orthorhombic Ag₉Au₁₇Mg (Imm2) was studied in ML-r2SCAN, where its shear modulus equals 26.4 GPa.